Nd$_4$Mg$_3$Be$_3$Cd$_{12}$Se$_{24}$ in Pc, #7 | ML-HSE06 with spin-orbit coupling where it matters, averaged at 300 K, over all directions | mean hole mass in HSE06: 1.15 mₑ
Li$_5$Gd$_5$Si$_6$Ge$_4$N$_{20}$ in I$\bar{4}$, #82 | an ML model of an optimally tuned hybrid with spin-orbit coupling | estimated band gap: 4.54 eV
P-6m2 WC(10-11) on Pmc21 AlGaN2(010) [wurtzite (10-10)] | ML-r²SCAN+rVV10 with HSE06 band edges (remark: this method failed a lab check) | electron barrier: 1.75 eV
Cu$_2$Ga$_2$GeSiS$_8$ in C2, #5, (201) face | ML-DFT (r2SCAN) | adsorption energy of OH by r2SCAN: 0.02 eV